* Zn2BaAs2 (211) (I4/mmm): ML-r²SCAN+rVV10 E_surf 0.66 J/m²
* RuHfTiGe (F-43m): ML-DFT-r2SCAN bulk modulus B0 173 GPa
* silicon lanthanum aluminum oxide glass (Si0.5La0.4Al0.1O1.75): ML-DFT-r2SCAN (remark: a learned potential made the glass) predicted Eg (with band tails) 4.53 eV
* CaGeI4 (C2/m): ML-r²SCAN+rVV10 modulus of rigidity (G) 9.1 GPa
* Pd(Si) alloy at 850 K: ML-DFT-r2SCAN grain boundary segregation free energy -0.92 eV
* VPt3 on AlSb(110): ML-DFT-r2SCAN γ_int -0.54 J/m²
* amorphous SiO2/HfO2 gate stack with 50% C–50% Gd oxide dipole layer: ML-DFT-r2SCAN (remark: a learned potential made the glass; this method failed a lab check; the HfO2 is largely crystalline) ΔVt -0.480 V
* Am2Rb5F12 (C2/m): ML-r²SCAN+U predicted VBM–CBM gap 0.00 eV
* YBa2SbO6 (Fm-3m), Fe-for-Y substitution, in the growth that favours it most: ML-r²SCAN with HSE06 band edges (remark: further charges may be stable) defect formation energy with EF halfway between the VBM and CBM 0.17 eV
* TiAl(101) on CaF2(111) (fluorite structure): ML-r²SCAN+rVV10 with HSE06 band edges φBn 2.81 eV
* Dy2NiSi6 (Cmce), (110) surface: ML-DFT-r2SCAN E_surf 1.43 J/m²
* In(101) on Mo-ended Mo3Si(001) (A15 structure): ML-r²SCAN+rVV10 (remark: this method failed a lab check) work of separation W_sep 2.47 J/m²
* F-43m YNiBi(110) on P63/mmc Ti3AlC2(0001): ML-r²SCAN+rVV10 (remark: this method failed a lab check) work of separation W_sep 3.05 J/m²
* Tc2TiLiAs4 (R-3): ML-DFT-r2SCAN bulk modulus B0 106 GPa
* Y2Cu5IrBr4O8 (P1): ML-r²SCAN, with HSE06's ε∞ static dielectric constant κ 11.2
* single-layer GaTe/ZrN(100) interface: ML-r²SCAN+rVV10 Wad (unrelaxed) 1.00 J/m²
* Tl(0001) on HfO2(110) (polar orthorhombic hafnia structure): ML-r²SCAN+rVV10 with HSE06 band edges φBn 2.51 eV
* B:H glass (42 at.% H, mass density 1.688 g cm⁻³): ML-r²SCAN+rVV10 (remark: a learned potential made the glass) formation energy per atom (E_form) 0.04 eV per atom
* Cs3K3C2Se2S12 (Cmmm): ML-DFT-r2SCAN predicted VBM–CBM gap 1.72 eV
* Zn4Ir4Y3 (Immm): ML-DFT-r2SCAN plasma frequency 3.44 eV
* Co2Ge3Te3 (R-3), H-for-Te substitution: ML-r²SCAN with HSE06 band edges (remark: further charges may be stable) transition level ε(0/-1) measured from the VBM 0.44 eV
* Na2Zn2B10O19H2 (C2), at 300 K: ML-DFT-r2SCAN lattice thermal conductivity without isotope scattering 2.75 W/m·K
* TaZrYO6 (P-31c): ML-DFT-r2SCAN valence-band hole effective mass 2.96 m₀
* As-S-Te-Sb glass (24 at.% S, 23 at.% Te and 17 at.% Sb, balance As): ML-r²SCAN+D3 (remark: a learned potential made the glass) predicted band gap Eg excluding band-tail states 1.30 eV
* NiSi(001)/YOF(0001) interface: ML-r²SCAN+rVV10 (remark: this method failed a lab check) work of separation W_sep 0.52 J/m²
* aluminum hafnium oxide glass (Al0.54Hf0.46O1.73): ML-DFT-r2SCAN (remark: a learned potential made the glass) dielectric constant κ (static) 13.6
* Ge3WN4 (11-20) (P3m1): ML-DFT-PBEsol E_surf 1.66 J/m²
* InAs1−xPx (x = 0.625)–InxAl1−xAs (x = 0.3125) heterointerface on InP(001): ML-HSE06 + spin-orbit coupling (remark: this method failed a lab check) valence band discontinuity ΔEv (positive if higher in the first layer) 0.09 eV
* PdSb on N-terminated diamond(001): ML-r²SCAN with HSE06 band edges (remark: this method failed a lab check) φBn 3.25 eV
* single-layer MoSSe (S side down)/Al(100) interface: ML-r²SCAN+rVV10 Wad (unrelaxed) 0.49 J/m²
* single-layer WSi2N4/Rh(111) interface: ML-r²SCAN+rVV10 with HSE06 band edges (remark: this method failed a lab check) φBn 1.37 eV
* Zr2N2Se (P63/mmc): ML-G0W0 with spin-orbit coupling predicted VBM–CBM gap 1.22 eV